# Surrogate-model predictions for known or invented materials (not calculations)

Formula	Functional	Remark	Interface separation energy [J/m2]
Cu(111) on RuB2(210) (ruthenium diboride structure)	ML-r2SCAN+rVV10	this method failed a lab check	3.18
BaF₂ (111) with a Ru (0001) overlayer	ML-r2SCAN+rVV10	this method failed a lab check	0.61